stack of two NbTe<sub>4</sub>I monolayers by ML-r2SCAN+rVV10 (remark: this method failed a lab check) -> interfacial work of separation 0.284 J/m^2
Al<sub>0.61</sub>Sc<sub>0.2</sub>Si<sub>0.19</sub>O<sub>0.64</sub>N<sub>0.64</sub> glass by ML-r2SCAN meta-GGA (remark: a learned potential made the glass) -> static dielectric constant 11.6
tetragonal GaNbRh<sub>2</sub> [I4/mmm] by ML-r2SCAN meta-GGA -> predicted energy gap 0.00 eV
Al5InGa3Sn2Rh [Pmn21], (110) surface by ML-r2SCAN meta-GGA -> workfunction 4.25 eV
CrRh5Al4 [P4/mmm] by ML-r2SCAN meta-GGA -> E<sub>f</sub> -0.96 eV per atom
monoclinic AgInYAsSeS [P2<sub>1</sub>/c] by ML-r2SCAN+rVV10 -> shear modulus G 24.8 GPa
amorphous ZrO<sub>2</sub>/Ru<sub>3</sub>Pb interface by ML-r2SCAN meta-GGA (remark: a learned potential made the glass) -> W<sub>sep</sub> (unrelaxed) 0.36 J/m^2
monoclinic PdZrO<sub>4</sub> [P2/c] by ML-HSE06 hybrid DFT -> ε<sub>∞</sub> 6.90